Task: estimate the ML-r²SCAN result for a (111)-oriented orthorhombic Ga3PtRu2 surface [Cmmm].
Answer: WF 4.73 eV

Q: What does ML-r²SCAN give for a neutral O vacancy in Be6BPO4N4 [Pmn21] (O-rich)?
A: The formation energy E_f is 6.91 eV.